Calculated results with some random noise added

{"compound": "monoclinic HfO2", "system": "nearest-neighbor pair of a hydrogen atom at an interstitial site and a hydrogen interstitial", "method": "approximate HSE06", "binding energy (positive if they attract) (Fermi level at mid-gap) [eV]": 0.15}